Estimates, from a fitted model

Columns: ML-estimated resistivity [μΩ cm]; ML-estimated total thermal conductivity [W/(m K)]; ML-estimated formation enthalpy [eV/atom]; ML-estimated volume per atom [Å³]; ML-estimated bulk modulus B [gigapascals]
Au3Eu 27.3 28 -0.57 20.9 90
Pd4Sb1.6Mn10.4 135 8 -0.28 15.47 80
Ni2Y11EuGe12 112 3.7 -0.9 21.9 90
NdGe2Rh3 35.9 24 -0.9 16.82 160
Co0.95Ru0.05 11.6 68 0.02 11.31 190
MgSi 43.7 18 -0.10 19.13 61
Ge0.25Zn0.75 15.4 49 0.00 16.57 72
MnSn 130 8 -0.09 18.71 62